# Approximate values from a learned model for materials that may not exist

When Sr5VRu2O16 [Cm] is calculated with ML-DFT-r2SCAN, the formation enthalpy is -2.09 eV per atom.
When Sr(001) on top of Y2Si2O7(110) is calculated with ML-r²SCAN+rVV10 (remark: this method failed a lab check), the W_sep is 0.81 J/m².
We ran ML-DFT-r2SCAN on Be dissolved in Mo at 650 K and found that its free energy of grain boundary segregation is -1.35 eV.
When a TiSi/ZrO2 stack is calculated with ML-DFT-r2SCAN (remark: a learned potential made the glass), the W_sep (unrelaxed) is 2.46 J/m².
We ran ML-r²SCAN+U on F6NaPbRb2 [I4/mmm, No. 139] and found that its electron effective mass m* is 1.98 m_0.
We ran ML-DFT-r2SCAN on AsBHfN3Zr2 [Cmcm, No. 63] and found that its compression modulus is 193 GPa.
We ran ML-r²SCAN+U on Cu4GeO4 [P42/nmc, No. 137] and found that its electron effective mass m* is 0.72 m_0.
When Rh(111) on top of PbO(001) is calculated with ML-r²SCAN+rVV10 with HSE06 band edges, the n-type Schottky barrier height is 0.80 eV.
We ran ML-r²SCAN+rVV10 on amorphous Si86Ta14 oxynitride with 20% N (remark: a learned potential made the glass) and found that its mass density is 3.31 g/cm3.
When amorphous Hf38Ta32Ge30 oxide is calculated with ML-r²SCAN+rVV10 (remark: a learned potential made the glass), the energy of formation is -2.89 eV per atom.
When AlP(110) covered by Ca2Sn(101), lattice match 2 is calculated with ML-r²SCAN+rVV10 (remark: this method failed a lab check), the W_sep is 1.32 J/m².
When PtPb4 deposited on Ge(001) is calculated with ML-r²SCAN with HSE06 band edges (remark: this method failed a lab check), the n-type Schottky barrier height is 0.67 eV.
When K3Pb2RbZn2 [Pm, No. 6] is calculated with ML-DFT-r2SCAN, the clamped-ion dielectric permittivity ε(∞) is 10.4.
When the (10-14) Al5O8Zn surface [R-3m, No. 166] is calculated with ML-DFT-r2SCAN, the electron work function is 3.63 eV.
We ran ML-r²SCAN+rVV10 on Ag2CsSc3Se6 [C2/m, No. 12] and found that its electron effective mass m* is 0.97 m_0.
We ran ML-DFT-r2SCAN on BaGeRuSn [P4/mmm, No. 123] and found that its orientation-averaged linear expansion coefficient α(300 K) is 13.4 10⁻⁶/K.
When Cu4P10Pb [P21, No. 4] (temperature: 300) is calculated with ML-DFT-r2SCAN, the average lattice thermal conductivity κ_L at 300 K without isotope scattering (Boltzmann transport equation, r2SCAN) is 1.59 W m-1 K-1.
We ran ML-DFT-HSE06 on Bi3Fe6O9PtSr2Tl [P4mm, No. 99] and found that its predicted band gap E_g is 0.00 eV.
When Cu22Cd17S8 [P-4m2] is calculated with ML-DFT-HSE06, the predicted band gap E_g is 0.00 eV.
We ran ML-DFT-r2SCAN on a MgZr/Al2O3 stack, with 4.5 O/nm² at the interface (remark: a learned potential made the glass) and found that its W_sep (unrelaxed) is 2.63 J/m².
When a-Si0.97Ta0.03O1.343N0.448 is calculated with an ML model of a learned potential, the mass density is 2.68 g/cm3.
We ran ML-DFT-r2SCAN on amorphous Ge57S43 (remark: a learned potential made the glass) and found that its low-frequency dielectric constant is 19.8.
We ran ML-r²SCAN with HSE06 band edges on Ti2In5 deposited on InAlAs2(110) (remark: this method failed a lab check) and found that its n-type Schottky barrier height is 0.52 eV.
When GeLuNa [P63/mmc, No. 194] is calculated with ML-DFT-PBEsol, the predicted band gap E_g is 0.00 eV.